According to ML-r2SCAN+rVV10 with HSE06 band edges, Pd5B2(100) on c-BN(110) (remark: this method failed a lab check) has a φBn of 2.69 eV.

According to ML-DFT-r2SCAN, RbCr(CO3)2 (R-3) has an effective mass of holes of 6.4 mₑ.